Machine-learning estimates, not calculations

ML-predicted r2SCAN+rVV10 predicts that PtCoO2(0001) (R-3m) grown on Tl(10-10) (P63/mmc) has an ideal work of separation of 3.2 J m-2.

ML-predicted r2SCAN+rVV10 gives PtSn2(110) (Fm-3m) grown on CoGa(110) (Pm-3m) an ideal work of separation of 2 J m-2.